Machine-learning estimates, not calculations

At the ML-DFT-HSE06 level, the V$_{\mathrm{Zr}}$–F$_{\mathrm{i}}$ complex in monoclinic zirconium dioxide shows a binding energy ((V$_{\mathrm{Zr}}$-F$_{\mathrm{i}}$)$^{-}$ from V$_{\mathrm{Zr}}^{0}$ + F$_{\mathrm{i}}^{-}$, positive if bound) of 1.72 eV.

At the surrogate DFT-r2SCAN level, Pd migration by the interstitial mechanism in In2O3 (Ia-3) (bixbyite, charge +4) shows a migration barrier of 1.73 eV.

According to ML-estimated DFT-HSE06, Cd on La's site next to Hf on La's site in hexagonal La2O3 (P-3m1) (remark: shallow levels aren't counted) has a transition level (0/2−) above E$_{v}$ of 4.89 eV.

At the ML-estimated DFT-HSE06 level, the V$_{\mathrm{O}}$–Cu$_{\mathrm{i}}$ complex in α-quartz silicon dioxide (remark: shallow levels aren't counted) shows a transition level (4+/3+) below E$_{c}$ of 7.36 eV.